Machine-learning estimates for known or invented materials:

Within ML-r2SCAN+rVV10 with HSE06 band edges, tin dioxide (110) with a tantalum(110) overlayer is found to have a Schottky barrier to the conduction band of -0.49 eV.

Within ML-r2SCAN+rVV10 with HSE06 band edges, calcium oxide (110) with a platinum(001) overlayer is found to have a Schottky barrier to the conduction band of 2.71 eV.

YLF(112) with a Cu3Au(111) overlayer was studied in ML-r2SCAN+rVV10 with HSE06 band edges, where its Schottky barrier to the conduction band equals 4.36 eV.

antimony trioxide (100) with a ruthenium aluminide (110) overlayer was studied in ML-r2SCAN+rVV10 with HSE06 band edges, where its Schottky barrier to the conduction band equals 1.22 eV.

Within ML-r2SCAN+rVV10 with HSE06 band edges, Rh(111) on Ga2O3(01−12) (corundum structure) is found to have a Schottky barrier to the conduction band of 1.68 eV.

Within ML-r2SCAN+rVV10 with HSE06 band edges, tetragonal zirconia-structured zirconia(101) with an osmium(0001) overlayer is found to have a Schottky barrier to the conduction band of 2.18 eV.

sodium chloride (001) with an indium(101) overlayer was studied in ML-r2SCAN+rVV10 with HSE06 band edges, where its Schottky barrier to the conduction band equals 2.71 eV.

Within ML-r2SCAN+rVV10 with HSE06 band edges, calcium fluoride (110) with a rhodium(111) overlayer is found to have a Schottky barrier to the conduction band of 4.77 eV.

strontium oxide (110) with a thallium(0001) overlayer was studied in ML-r2SCAN+rVV10 with HSE06 band edges, where its Schottky barrier to the conduction band equals 1.55 eV.

Within ML-r2SCAN+rVV10 with HSE06 band edges, niobium pentoxide (110) with an iridium(111) overlayer is found to have a Schottky barrier to the conduction band of 1.49 eV.

Within ML-r2SCAN+rVV10 with HSE06 band edges, sodium tantalate (001) with a thallium(0001) overlayer is found to have a Schottky barrier to the conduction band of 0.10 eV.

Within ML-r2SCAN+rVV10 with HSE06 band edges, lithium fluoride (001) with a hafnium(0001) overlayer is found to have a Schottky barrier to the conduction band of 4.86 eV.

vanadium pentoxide (001) with an iridium(111) overlayer was studied in ML-r2SCAN+rVV10 with HSE06 band edges, where its Schottky barrier to the conduction band equals 0.47 eV.

Ba(110) on YF3(001) (β-YF3 structure) was studied in ML-r2SCAN+rVV10 with HSE06 band edges, where its Schottky barrier to the conduction band equals 2.21 eV.

Within ML-r2SCAN+rVV10 with HSE06 band edges, β-gallia-structured alumina(100) with a rhodium(111) overlayer is found to have a Schottky barrier to the conduction band of 3.00 eV.

magnesium fluoride (100) with a rhodium(111) overlayer was studied in ML-r2SCAN+rVV10 with HSE06 band edges, where its Schottky barrier to the conduction band equals 3.15 eV.